Estimated by a model fitted to DFT

GaN, complex of calcium incorporated on the gallium sublattice and interstitial nitrogen (Ca_Ga–Nᵢ) by ML-predicted HSE06 hybrid DFT (remark: shallow levels aren't counted) -> double donor level (2+/+) above Ev 0.87 eV
monoclinic HfO₂, complex of nitrogen incorporated on the oxygen sublattice and nickel in an interstitial position (N_O–Niᵢ) by ML-estimated HSE06 hybrid DFT (remark: shallow levels aren't counted) -> double acceptor level (−/2−) above Ev 5.63 eV
AlN, complex of arsenic incorporated on the nitrogen sublattice and lithium incorporated on the aluminum sublattice (As_N–Li_Al) by estimated HSE06 hybrid DFT (remark: shallow levels aren't counted) -> transition level (4+/3+) above Ev 0.69 eV
Si, complex of fluorine in an interstitial position and potassium in an interstitial position (Fᵢ–Kᵢ) by ML-estimated HSE06 hybrid DFT (remark: shallow levels aren't counted) -> transition level (2+/0) above Ev 0.34 eV
3C-SiC in F4̄3m, no. 216, complex of gallium incorporated on the silicon sublattice and indium incorporated on the carbon sublattice (Ga_Si–In_C) by estimated HSE06 hybrid DFT (remark: shallow levels aren't counted) -> donor level (+/0) above Ev 0.95 eV
HfSiO4 in I41/amd, S on O's site next to interstitial Cu by ML-predicted HSE06 hybrid DFT (remark: shallow levels aren't counted) -> transition level (+/−) above Ev 5.62 eV
zinc-blende GaAs in F-43m, Ge on Ga's site next to a vacancy of As by surrogate HSE06 hybrid DFT (remark: shallow levels aren't counted) -> transition level (2+/0) above Ev 0.52 eV
2H-WS₂, complex of indium incorporated on the tungsten sublattice and yttrium incorporated on the tungsten sublattice (In_W–Y_W) by ML-estimated HSE06 hybrid DFT (remark: shallow levels aren't counted) -> triple acceptor level (2−/3−) above Ev 1.21 eV
InGaZnO₄ in P2/m, no. 10, complex of cadmium incorporated on the gallium sublattice and scandium incorporated on the indium sublattice (Cd_Ga–Sc_In), long-range-ordered alloy by ML-estimated HSE06 hybrid DFT (remark: shallow levels aren't counted) -> donor level (+/0) above Ev 0.17 eV
ordered Hf₀.₅Zr₀.₅O₂ in Pc, no. 7, complex of iodine incorporated on the oxygen sublattice and cobalt in an interstitial position (I_O–Coᵢ), long-range-ordered alloy by surrogate HSE06 hybrid DFT (remark: shallow levels aren't counted) -> triple donor level (3+/2+) above Ev 2.47 eV
theta-Al₂O₃, complex of lithium incorporated on the aluminum sublattice and fluorine in an interstitial position (Li_Al–Fᵢ) by ML-HSE06 hybrid DFT (remark: shallow levels aren't counted) -> triple acceptor level (2−/3−) above Ev 3.05 eV
α-quartz GeO2 in P3121, S on O's site next to Sn on Ge's site by estimated HSE06 hybrid DFT (remark: shallow levels aren't counted) -> triple donor level (3+/2+) above Ev 0.56 eV